Surrogate-model predictions for materials that may not exist.

ML-r²SCAN gives ZnBi2ZrO6 (C2/m) an infrared intensity IIR of the strongest IR-active phonon of 1833 km/mol.
ML-r²SCAN gives Ba₆V₂Au (Immm, #71) a ħω_p (max) of 1.40 eV.
ML-r²SCAN+rVV10 predicts that P-43m Cu3TaS4(110) on Fm-3m PbSe(110) has a closest atomic contact across the interface of 2.33 angstrom.
ML-r²SCAN shifted to the HSE06 gap gives BaB₂O₄ (Ama2, #40) an Abbe's number of 72.